an ML model of a learned potential predicts that non-crystalline TiO2-SiO2-La2O3 (molar ratio 51.6:40.9:7.5) has a ρ of 3.78 g cm⁻³.

an ML model of a learned potential gives amorphous Si0.54Mg0.46O1.54 a ρ of 2.56 g cm⁻³.

an ML model of a learned potential predicts that amorphous SiTaYOxNy (Si:Ta:Y = 48:40:12, O:N = 60:40) has a ρ of 5.38 g cm⁻³.

an ML model of a learned potential predicts that amorphous Sc0.64Si0.36O1.68 has a ρ of 3.28 g cm⁻³.

an ML model of a learned potential predicts that amorphous S48Sc34Al18 oxide has a ρ of 3.06 g cm⁻³.

an ML model of a learned potential predicts that amorphous Ta0.39Si0.38Ti0.13Y0.1O2.145 has a ρ of 4.65 g cm⁻³.

an ML model of a learned potential gives non-crystalline SiO2-La2O3 (molar ratio 67.5:32.5) a ρ of 4.50 g cm⁻³.

an ML model of a learned potential predicts that amorphous Ge11Ga8Sn45Si36 has a ρ of 4.78 g cm⁻³.